{"compound": "C6H24Al2MnN2", "space_group": "C2/c, No. 15", "method": "ML-HSE06", "predicted minimum direct energy gap [eV]": 4.8}
{"compound": "Ru2CoV", "space_group": "P4/mmm, No. 123", "method": "ML-r2SCAN", "total density of states (TDOS) at EF [per eV per atom]": 0.9}
{"compound": "Ti5PdO12", "space_group": "C2/m, No. 12", "method": "ML-r²SCAN+U+rVV10 shifted to the HSE06 gap", "predicted offset of the absorption onset above the band gap [eV]": 0.46}
{"compound": "Ag3NiPd4", "space_group": "P4/mmm, No. 123", "method": "ML-r2SCAN", "⟨ε2^inter⟩ (800–2500 nm)": 35}
{"compound": "Hg6Tc3ZnLaS3O20", "space_group": "P-1, No. 2", "method": "ML-r2SCAN", "electron Fröhlich parameter αe": 4}
{"compound": "a-Ta24Se53S23 (at.%)", "method": "ML-r²SCAN+rVV10", "remark": "a learned potential made the glass", "⟨CN⟩": 4}
{"compound": "SnCdCu2Se3S", "space_group": "Cm, No. 8", "system": "Ti_{S} defect", "method": "ML-r²SCAN with HSE06 band edges", "remark": "further charges may be stable", "(+1/0) level's depth below the conduction band minimum [eV]": 0.1}
{"compound": "Nb2K3Cs3Te4Se4", "space_group": "P1, No. 1", "method": "ML-r²SCAN+rVV10 shifted to the HSE06 gap", "refractive index in the long-wavelength limit": 2.3}